Estimates, from a fitted model

For each compound: ML-estimated band gap [electron-volts]; ML-estimated formation energy [eV per atom]; ML-estimated indentation hardness [GPa]; ML-estimated melting point T_m [kelvin]; ML-estimated tensile modulus [GPa]
CsBrOsO2 is 1.44 -1.36 2.6 978 29
Cr0.5Ba0.5Te is 0.88 -1.15 1.6 1421 45
BiS0.98Se0.02Br is 1.89 -0.57 0.77 777 33
Fe0.85Mn0.15O2H2 is 2.82 -1.24 2.7 832 72
NaSc(IO3)4 is 4.41 -0.99 3.1 836 49
Pb0.96Sr0.04Se is 0.28 -0.55 0.53 1345 67
VZn2BiO5.92S0.08 is 2.55 -1.88 4.5 1197 90
Tl2GaAl4InS10 is 3.00 -1.04 2.0 1121 40
Mn2ZnSb2 is 0.73 -0.16 2.4 1062 64
La0.95Pr0.05N5Si3 is 4.55 -1.46 19 2171 250
Si0.6Ge0.4O2 is 7.09 -2.69 10 1414 90
K4ZrS4 (P-1) is 3.16 -1.63 1.0 1168 23
LiYSi4H4O12 is 7.39 -2.63 5.8 1077 90
CdO0.95Te0.05 is 2.27 -1.31 3.5 1560 110
SrZnSnSe4 (Ama2) is 2.17 -1.08 2.0 1214 46
YAl2ClO4 (P4/mmm) is 6.63 -3.41 7.0 1947 170